Estimates for ideal, clean interfaces

Formula, Functional, Work of separation [J/m²]
cubic Co3O4(110) on cubic PbTiO3(110), surrogate r2SCAN+rVV10, 2.5
I4/mcm V5Si3(101) on P63/mcm Nb5N6(0001), surrogate r2SCAN+rVV10, 3.2
cubic YNiSb(100) on cubic SrSe(100), surrogate r2SCAN+rVV10, 1.4
cubic Cu2O(111) on cubic PbSe(100), surrogate r2SCAN+rVV10, 1.1